Machine-learning estimates for possibly hypothetical materials:

ML-HSE06 run on Bi2SnO5 (space group P63/mmc), vacancy on the Sn sublattice (V_Sn) (remark: further charges may be stable) finished: transition level ε(−/0) measured from the VBM = 0.72 eV